a-C72O28 (1.680 g/cm3) | ML-r²SCAN+rVV10 (remark: a learned potential made the glass) | formation energy E_f -0.16 eV/atom
YbV4TcMo3 [P21/m], neutral vacancy on the vanadium sublattice (v_V), V-rich | ML-DFT-r2SCAN | formation energy 2.67 eV